Machine-learning estimates, not calculations

| crystal | symmetry | case | method | result |
|---|---|---|---|---|
| rutile stannic oxide | - | O(Sn)-Sb(Sn) pair | ML-estimated HSE06 | complex binding energy (positive means attraction) for (O(Sn)–Sb(Sn))²⁺ from O(Sn)⁺ + Sb(Sn)⁺ 0 eV |
| In2O3 | Ia-3 | Ba migration by the interstitial mechanism, bixbyite, charge +2 | ML-r2SCAN | migration barrier 2.02 eV |